Calculated results with some random noise added

approximate r2SCAN predicts that Pt interstitial migration in zincblende CdTe (F-43m) (q = 0) has a migration barrier (in all three dimensions) of 0.81 eV.
approximate HSE06 predicts that the Li–vacancy complex (Li(Mg)–V(Mg)) in periclase (MgO) has a binding energy (positive if they attract) (Li_Mg(0) + v_Mg(0) → Li_Mg–v_Mg(0)) of 1.21 eV.
approximate HSE06 predicts that the Be–Cu complex (Be(Ga)–Cu(Ga)) in zincblende GaAs (F-43m) has a binding energy (positive if they attract) (between neutral defects) of -0.56 eV.
approximate HSE06 predicts that Te on As's site next to interstitial H in CuAu-I ordered InGaAs2 (P-4m2) (an ordered alloy) (remark: the host may rearrange around Te_As–H_i(0)) has a transition level above valence band (+2/0) of 0.02 eV.
approximate HSE06 gives the La–Cu complex (La(Hf)–Cu(i)) in monoclinic HfO2 (P21/c) a transition level above valence band (0/-2) of 5.44 eV.
approximate r2SCAN gives Be migration by the interstitial mechanism in Cu2O (Pn-3m) (cuprite, charge +2) (remark: In r2SCAN a form with the displaced host atom further from the guest, or the host further rearranged, lies up to 0.1 eV below the lowest compact form; The lowest form's or the saddle's largest moves, in the smaller cell and then in HSE06, add up to over 0.8 Å, so HSE06's value is less sure) a migration barrier (in all three dimensions) of 0.45 eV.
approximate HSE06 predicts that the In–Sc complex (In(Ga)–Sc(Ga)) in wurtzite GaN has a binding energy (positive if they attract) (In_Ga(0) + Sc_Ga(0) → In_Ga–Sc_Ga(0)) of -0.04 eV.
approximate HSE06 gives the Zn–vacancy complex (Zn(Al)–V(O)) in alpha-Al2O3 (R-3c) a binding energy (positive if they attract) (Zn_Al(-1) + v_O(+1) → Zn_Al–v_O(0)) of 1.53 eV.